The numbers that follow are not calculations or measurements: all are machine-learned estimates of what the specified method would give. Some random noise has been added.

If you need the work of separation for an overlayer of Al(111) on HfSi2(111) (C49 structure) with 5.3e14 atoms/cm² of N at the buried interface (remark: not checked against measurements), estimated DFT (r2SCAN) gives 1.3 J/m².
If you need the work of separation after relaxation for an interface holding 3.4 atoms/nm² of Ti between W(110) and RhSi(001) (FeSi structure) (remark: this method has passed no lab check, and failed one on pairs that react), estimated r2SCAN+rVV10 gives about 4.2 J/m².
When NiAl(110) on Si-terminated Ti3SiC2(0001) (312 MAX structure) with an amount of O equivalent to 0.75 ML trapped beneath the film (remark: not checked against measurements) is treated with estimated DFT (r2SCAN), the interfacial work of separation is 0.7 J/m².
Estimated DFT (r2SCAN) | the Tl(0001)-on-W2C(101) (ζ-Fe2N structure) interface carrying a sheet density of 1.3e15 B atoms per cm² (remark: not checked against measurements) | separation energy per unit area (after relaxation, impurity kept on the side that minimizes the energy) | 0.5 J/m²
Method: estimated DFT (r2SCAN); property: separation energy per unit area (after relaxation, impurity kept on the side that minimizes the energy); structure: Hf-terminated HfB2(0001) (aluminium diboride structure) coated with Ag(111), with a sheet density of 1.2e15 C atoms per cm² at the boundary (remark: not checked against measurements); value: about 1.5 J/m².
Applied to HfO2(-111) (baddeleyite structure) coated with In(101), with 6.9 atoms of S per square nanometre at the boundary (remark: this method failed a lab check: a work of adhesion's change between two substrates), estimated r2SCAN+rVV10 gives the work of adhesion (energy per area to part the interface into relaxed surfaces, leaving the impurity where the energy is lower) as 0.68 J/m².
Turning to an interface holding Cl at a coverage of 0.60 ML between Ag(111) and Pd2Si(11-21) (Fe2P structure) (remark: this method has passed no lab check, and failed one on pairs that react), the estimated r2SCAN+rVV10 work of separation (relaxed, with the impurity staying on whichever surface gives the lower energy) amounts to 1.0 J/m².
In estimated DFT (r2SCAN), the relaxed work of separation (cost per unit area of detaching the film, with the impurity on the more favourable face) associated with a layer of Mo(110) on a substrate of NbC(001) (rock salt structure) with an amount of C equivalent to 1/3 ML sandwiched between them (remark: not checked against measurements) is 2.6 J/m².
Property: relaxed work of separation (cost per unit area of detaching the film, with the impurity on the more favourable face); system: the Pt3Sn(111)/CaF2(111) (fluorite structure) stack with 0.58 ML of Cl between the layers (remark: not checked against measurements); estimated DFT (r2SCAN) value: 0.1 J/m².
For the Sn(100)/VC(110) (rock salt structure) interface with 4.1e14 atoms/cm² of Si (remark: not checked against measurements), the relaxed work of separation (impurity left on the energetically preferred surface) expected from estimated DFT (r2SCAN) is about 0.9 J/m².
Turning to a layer of In(101) on a substrate of B-terminated TaB2(0001) (aluminium diboride structure) with H at an areal density of 10.8 nm^-2 sandwiched between them (remark: not checked against measurements), the estimated DFT (r2SCAN) work of adhesion (energy per area to part the interface into relaxed surfaces, leaving the impurity where the energy is lower) amounts to 0.33 J/m².
